Machine-learning estimates for known or invented materials (not calculations):

[ML-r2SCAN and r2SCAN+rVV10] AgGaSnSe₄ [I-4, No. 82]: ε_s = 10
[ML-HSE06] CsPbVO₄ [P2₁/m, No. 11]: ε_s = 13